# Neural-network predictions for possibly hypothetical materials (not simulated directly)

## glassy Si0.92B0.08O1.17N0.53
ML-r2SCAN+rVV10 results
remark: a learned potential made the glass
formation energy: -2.24 eV/atom

## glassy SiO2–Bi2O3–HfO2 (75.3 mol% SiO2, 12.4 mol% Bi2O3, 12.4 mol% HfO2)
ML-r2SCAN+rVV10 results
remark: a learned potential made the glass
formation energy: -2.74 eV/atom

## glassy Ga0.55B0.42Y0.03O1.02N0.32
ML-r2SCAN+rVV10 results
remark: a learned potential made the glass
formation energy: -1.87 eV/atom

## glassy Te59S22Ga12As7
ML-r2SCAN+rVV10 results
remark: a learned potential made the glass
formation energy: -0.11 eV/atom

## amorphous Ni62Co31Al7 oxynitride with 15% N
ML-r2SCAN+rVV10 results
remark: a learned potential made the glass
formation energy: -1.33 eV/atom

## amorphous Ba54Ge46 oxynitride with 24% N
ML-r2SCAN+rVV10 results
remark: a learned potential made the glass
formation energy: -2.11 eV/atom

## amorphous Sn76Al19Mg5 oxide
ML-r2SCAN+rVV10 results
remark: a learned potential made the glass
formation energy: -2.02 eV/atom

## glassy SiO2–K2O–P2O5–Li2O (69.3 mol% SiO2, 17.6 mol% K2O, 9.8 mol% P2O5, 3.3 mol% Li2O)
ML-r2SCAN+rVV10 results
remark: a learned potential made the glass
formation energy: -2.75 eV/atom

## glassy Y69H26C5 (1.911 g/cm3)
ML-r2SCAN+rVV10 results
remark: a learned potential made the glass
formation energy: -0.30 eV/atom

## glassy In2O3/Ga2O3-doped SnO2 (13.9 mol% In2O3 and 7.3 mol% Ga2O3)
ML-r2SCAN+rVV10 results
remark: a learned potential made the glass
formation energy: -1.78 eV/atom

## glassy Al0.47Ca0.3Hf0.12La0.11O0.94N0.31
ML-r2SCAN+rVV10 results
remark: a learned potential made the glass
formation energy: -2.85 eV/atom

## glassy ZrO2–Al2O3–WO3–SiO2 (43 mol% ZrO2, 16.3 mol% Al2O3, 30.2 mol% WO3, 10.5 mol% SiO2)
ML-r2SCAN+rVV10 results
remark: a learned potential made the glass
formation energy: -3.01 eV/atom

## glassy Se59Ge29Ga12
ML-r2SCAN+rVV10 results
remark: a learned potential made the glass
formation energy: -0.31 eV/atom

## amorphous Zn55Sn32Ga13 oxide
ML-r2SCAN+rVV10 results
remark: a learned potential made the glass
formation energy: -1.70 eV/atom

## glassy TiO2–WO3–Nb2O5–La2O3 (41.7 mol% TiO2, 35.6 mol% WO3, 15.3 mol% Nb2O5, 7.4 mol% La2O3)
ML-r2SCAN+rVV10 results
remark: a learned potential made the glass
formation energy: -2.88 eV/atom

## glassy Nb2O5–TiO2–Ga2O3–ZrO2 (34.8 mol% Nb2O5, 41.5 mol% TiO2, 13.3 mol% Ga2O3, 10.4 mol% ZrO2)
ML-r2SCAN+rVV10 results
remark: a learned potential made the glass
formation energy: -2.90 eV/atom

## glassy Se61S26Ge13
ML-r2SCAN+rVV10 results
remark: a learned potential made the glass
formation energy: -0.02 eV/atom

## glassy SnO2–Ga2O3–TeO2 (43.6 mol% SnO2, 21.2 mol% Ga2O3, 35.2 mol% TeO2)
ML-r2SCAN+rVV10 results
remark: a learned potential made the glass
formation energy: -1.68 eV/atom

## glassy Sn71Te23P6
ML-r2SCAN+rVV10 results
remark: a learned potential made the glass
formation energy: 0.05 eV/atom

## amorphous Fe44Co45P11
ML-r2SCAN results
remark: a learned potential made the glass
formation energy: -0.04 eV/atom

## glassy ZrO2–Ta2O5–La2O3–SiO2 (52.4 mol% ZrO2, 26.2 mol% Ta2O5, 11.7 mol% La2O3, 9.7 mol% SiO2)
ML-r2SCAN+rVV10 results
remark: a learned potential made the glass
formation energy: -3.41 eV/atom

## non-crystalline Co81B12Fe7
ML-r2SCAN results
remark: a learned potential made the glass
formation energy: 0.07 eV/atom

## non-crystalline Fe60Mo22Nb18
ML-r2SCAN results
remark: a learned potential made the glass
formation energy: 0.22 eV/atom

## glassy GeO2-ZrO2 (molar ratio 53:47)
ML-r2SCAN+rVV10 results
remark: a learned potential made the glass
formation energy: -2.62 eV/atom

## glassy Sc2O3–BaO–B2O3–HfO2 (31 mol% Sc2O3, 52.4 mol% BaO, 6.9 mol% B2O3, 9.7 mol% HfO2)
ML-r2SCAN+rVV10 results
remark: a learned potential made the glass
formation energy: -3.43 eV/atom

## glassy Ge46Te37Ta17
ML-r2SCAN+rVV10 results
remark: a learned potential made the glass
formation energy: -0.03 eV/atom

## glassy As76Se24
ML-r2SCAN+rVV10 results
remark: a learned potential made the glass
formation energy: 0.06 eV/atom

## non-crystalline Ta62Mo38
ML-r2SCAN results
remark: a learned potential made the glass
formation energy: 0.19 eV/atom

## glassy Ti78H17O5 (2.123 g/cm3)
ML-r2SCAN+rVV10 results
remark: a learned potential made the glass
formation energy: -0.31 eV/atom

## non-crystalline Co61B30Hf5Fe4
ML-r2SCAN results
remark: a learned potential made the glass
formation energy: -0.08 eV/atom

## amorphous B43Si16H14C27 at 2.239 g/cm³
ML-r2SCAN+rVV10 results
remark: a learned potential made the glass
formation energy: 0.22 eV/atom

## glassy Se49Zr36La15
ML-r2SCAN+rVV10 results
remark: a learned potential made the glass
formation energy: -1.42 eV/atom